Mg2Au/O-terminated diamond(110) interface by ML-r2SCAN with HSE06 band edges (remark: this method failed a lab check) -> electron barrier 3.46 eV
monolayer PtS2 on Td-MoTe2 by ML-r2SCAN+rVV10 with HSE06 band edges (remark: this method failed a lab check) -> electron barrier 0.71 eV
Cr14Ge3Li in R3 by ML-r2SCAN -> bulk modulus 84 GPa
CuIrS2 in C2/m by ML-HSE06 with spin-orbit coupling where it matters -> mean electron effective mass 0.42 m_e
ClNdO in P4/nmm by ML-GW (G0W0 from r2SCAN) (remark: 4f levels left out) -> estimated band gap 7.03 eV
Sc3Se2Si in Immm by ML-HSE06 -> estimated band gap 0.00 eV
BiNaO6Ti2 in Amm2, at T = 300 K by ML-r2SCAN -> isotopically pure lattice thermal conductivity 3.5 W/(m K)
CaCo4Tl (0001) in P-62c by ML-r2SCAN -> surface energy 1.01 J/m2